ML-DFT-r2SCAN gives La2NiZn5 (space group Cmcm, No. 63) a resistivity times mean free path along worst axis of 30.8 ×10⁻¹⁶ Ω m². ML-DFT-r2SCAN gives SrBaCuGe3 (space group Fmmm, No. 69) a resistivity times mean free path along worst axis of 158 ×10⁻¹⁶ Ω m². ML-DFT-r2SCAN gives Ti2C (space group I4/mmm, No. 139) a resistivity times mean free path along worst axis of 16.4 ×10⁻¹⁶ Ω m². ML-DFT-r2SCAN gives Ni7Sn2SiTe2 (space group I4/mmm) a resistivity times mean free path along worst axis of 86 ×10⁻¹⁶ Ω m². ML-r²SCAN+rVV10 gives Zr2LaP5 (space group I4/mmm, No. 139) a resistivity times mean free path along worst axis of 55 ×10⁻¹⁶ Ω m². ML-DFT-r2SCAN predicts that Sc2Ga14CoIr15Ru3 (space group P2221, No. 17) has a resistivity times mean free path along worst axis of 50 ×10⁻¹⁶ Ω m². ML-DFT-r2SCAN gives BaZr2In2GaAu3 (space group P-4m2, No. 115) a resistivity times mean free path along worst axis of 109 ×10⁻¹⁶ Ω m². ML-r²SCAN+rVV10 gives NaNb2Hg2Te2Se8 (space group P21/c) a resistivity times mean free path along worst axis of 418 ×10⁻¹⁶ Ω m². ML-DFT-r2SCAN gives La2YGa (space group P4mm, No. 99) a resistivity times mean free path along worst axis of 71 ×10⁻¹⁶ Ω m². ML-DFT-r2SCAN gives YTi4Bi4 (space group P4/m, No. 83) a resistivity times mean free path along worst axis of 81 ×10⁻¹⁶ Ω m². ML-DFT-r2SCAN gives Sr2PtAu3Ga4 (space group P-4m2) a resistivity times mean free path along worst axis of 38.2 ×10⁻¹⁶ Ω m². ML-DFT-r2SCAN gives TlV5Se8 (space group C2/m, No. 12) a resistivity times mean free path along worst axis of 308 ×10⁻¹⁶ Ω m².